Machine-learning estimates, not calculations

Compound; System; Method; Remark; +1/-1 ionization level above the VBM [eV]
monoclinic HfO2; Mg_Hf-K_i complex; ML-estimated HSE06; shallow levels aren't counted; 1.05